Estimates for ideal, clean interfaces

ML-r2SCAN+rVV10 run on Pd3Sn(110) deposited on RuO2(100) finished: work of separation = 1.82 J/m²
ML-r2SCAN+rVV10 run on Ta3N5(110) (pseudobrookite type) with a Mg(0001) overlayer (remark: this method failed its lab check) finished: work of separation = 1.14 J/m²